{"formula": "GeTi15O32", "sg": "P-4m2, #115", "xc": "ML-r2SCAN", "enthalpy of formation [eV per atom]": -3.22}
{"formula": "KCu2H3Te2O10", "sg": "C2/m", "xc": "ML-r2SCAN", "enthalpy of formation [eV per atom]": -1.07}
{"formula": "Cu3TiSi3", "sg": "P-1, #2", "xc": "ML-r2SCAN", "enthalpy of formation [eV per atom]": -0.21}
{"formula": "Sr5O4", "sg": "P-4m2, #115", "xc": "ML-r2SCAN", "enthalpy of formation [eV per atom]": -2.56}
{"formula": "Ac4CeN5", "sg": "I4, #79", "xc": "ML-r2SCAN", "enthalpy of formation [eV per atom]": -1.37}
{"formula": "Ru2ScSi", "sg": "P4/mmm, #123", "xc": "ML-r2SCAN", "enthalpy of formation [eV per atom]": -0.73}
{"formula": "CuNiTi", "sg": "P4/nmm, #129", "xc": "ML-r2SCAN", "enthalpy of formation [eV per atom]": -0.30}
{"formula": "Au3NiAg", "sg": "C2/m, #12", "xc": "ML-r2SCAN", "enthalpy of formation [eV per atom]": 0.05}
{"formula": "ErOHSe", "sg": "P21/m, #11", "xc": "ML-r2SCAN+rVV10", "enthalpy of formation [eV per atom]": -2.24}
{"formula": "Cs5AuSn4", "sg": "R-3", "xc": "ML-HSE06", "enthalpy of formation [eV per atom]": -0.30}
{"formula": "SnZn8Mg3Te12", "sg": "P1, #1", "xc": "ML-HSEsol", "enthalpy of formation [eV per atom]": -0.62}
{"formula": "Zr2InHo", "sg": "P4/nmm, #129", "xc": "ML-r2SCAN", "enthalpy of formation [eV per atom]": -0.29}
{"formula": "PaNa3Ge2Te6", "sg": "C2/m, #12", "xc": "ML-r2SCAN+rVV10", "enthalpy of formation [eV per atom]": -0.76}
{"formula": "SnTiO4", "sg": "Cmmm, #65", "xc": "ML-r2SCAN0", "enthalpy of formation [eV per atom]": -2.63}
{"formula": "Sc6Tc5B12Ru10", "sg": "Pbam", "xc": "ML-r2SCAN", "enthalpy of formation [eV per atom]": -0.65}
{"formula": "IrY2As", "sg": "Amm2, #38", "xc": "ML-r2SCAN", "enthalpy of formation [eV per atom]": -1.19}
{"formula": "PtPd3Mo2", "sg": "Pmm2, #25", "xc": "ML-r2SCAN", "enthalpy of formation [eV per atom]": -0.16}
{"formula": "Zn2RuMgBa", "sg": "P4/mmm, #123", "xc": "ML-r2SCAN", "enthalpy of formation [eV per atom]": -0.15}
{"formula": "V2ZrO5", "sg": "Cmc21, #36", "xc": "ML-r2SCAN+U", "enthalpy of formation [eV per atom]": -2.95}
{"formula": "IrY5Si3", "sg": "P63/mcm, #193", "xc": "ML-r2SCAN", "enthalpy of formation [eV per atom]": -0.79}
{"formula": "AuCoGe6", "sg": "P4/mmm", "xc": "ML-r2SCAN", "enthalpy of formation [eV per atom]": 0.16}
{"formula": "W4La3AcN12", "sg": "C2, #5", "xc": "ML-r2SCAN", "enthalpy of formation [eV per atom]": -1.16}
{"formula": "HgTa2C", "sg": "P63/mmc, #194", "xc": "ML-r2SCAN", "enthalpy of formation [eV per atom]": -0.34}
{"formula": "Sc6Cu2B15Au", "sg": "P1, #1", "xc": "ML-r2SCAN", "enthalpy of formation [eV per atom]": -0.64}